Source of all values: a machine-learned model estimating the named method's output, not calculations or measurements. Some random noise has been added.

For the trap binding energy (last interstitial only, all species neutral, positive if trapped) of interstitial Mo attached to a vacancy whose nearest neighbours include two Se in diamond cubic Si (Fd-3m), ML-estimated HSE yields about 2.3 eV.
Note on the calcium–copper complex ($\mathrm{Ca_{Si}}$–$\mathrm{Cu_{i}}$) in zinc-blende SiGe (compositionally ordered alloy): complex binding energy (neutral defects, isolated defects minus complex) with ML-estimated HSE is 2.16 eV.
Property: overall cluster binding energy (all species neutral, positive when more stable than the fully separated parts); system: a cluster of two C and two As substituted next to a vacancy in diamond cubic elemental silicon; ML-estimated HSE value: about 4.7 eV.
Going by ML-estimated HSE, the Eb (neutral defects, isolated defects minus complex) for the Li–Se complex (LiSi–SeGe) in zinc blende Si0.5Ge0.5 (alloy in an ordered configuration) should be about 3.0 eV.
Entry for the complex formed when the Cu interstitial joins a vacancy with two Bi on neighbouring lattice sites in Ge (germanium): ML-estimated HSE trap binding energy (last interstitial only, all species neutral, positive if trapped) = about 2.1 eV.
The short answer is that the ML-estimated HSE association energy for neutral defects (isolated defects minus complex) for the (Na_Si + Nb_Ge) complex in zinc-blende Si0.5Ge0.5 (ordered arrangement of the alloy atoms) is 2.9 eV.
The predicted pairing energy for neutral defects (isolated defects minus complex) for Ru on Si's site next to interstitial N in zinc-blende SiGe (F-43m, an ordered alloy), using ML-estimated HSE, is 1.04 eV.
We consider the Cr-S pair (Cr$_\text{Si}$–S$_\text{i}$) in zinc blende SiGe (an ordered alloy), for which the ML-estimated HSE binding energy (positive if they attract) (between neutral defects) is 1.7 eV.
Result for the Hf_Si–As_Si pair in silicon, ML-estimated HSE level, complex binding energy (neutral pair from neutral constituents, energy released on pairing): about 0.5 eV.
Applied to the (Pd_Si + W_Si) complex in Si, ML-estimated HSE gives the binding energy of the complex (neutral defects, energy cost of separating the pair) as 1.13 eV.
The ML-estimated HSE value of the E_bind for neutral defects (energy cost of separating the pair) for Sb_Si–Cr_Ge in zinc-blende SiGe (alloy with ordered site occupancy) is 1.3 eV.
Modelling the Ta$_{i}$-Hf$_{i}$ complex in Ge with ML-estimated HSE, one finds that the pairing energy (positive if bound) for neutral pair from neutral constituents is 2.0 eV.
With exchange and correlation described by ML-estimated HSE, the total vacancy-dopant binding energy for a cluster of three P and one As substituted next to a vacancy in diamond cubic Si (Fd-3m) (remark: all defects neutral) is 6.7 eV.
The ML-estimated HSE result for the interstitial binding energy (relative to the existing neutral cluster and a distant neutral interstitial, positive if bound) of W at an interstitial site bound to a vacancy decorated with four P on adjacent substitutional sites in diamond cubic Si (No. 227) is 1.79 eV.
The value we adopt for the ML-estimated HSE binding energy (positive if they attract) (between neutral defects) of the complex formed by Re at the Ge position and Sn at the Ge position in zinc-blende Si0.5Ge0.5 (an ordered alloy) is about -0.2 eV.
